Estimates for ideal, clean interfaces

| Compound | Theory | Remark | Work of separation [J/m²] |
|---|---|---|---|
| half-Heusler TmNiSb (100) on cuprite cuprous oxide (110) | surrogate r2SCAN+rVV10 | - | 2.4 |
| rhombohedral thorium(IV) nitride (0001) on orthorhombic Ca3VN3 (010) | surrogate r2SCAN+rVV10 | - | 1.1 |
| cubic niobium-tin (100) on tetragonal barium hydride iodide (001) | surrogate r2SCAN+rVV10 | this method failed a lab check: work of separation | 0.5 |
| cubic tantalum nitride (100) on pyrite-type platinum diarsenide (100) | surrogate r2SCAN+rVV10 | this method failed a lab check: work of separation | 2.5 |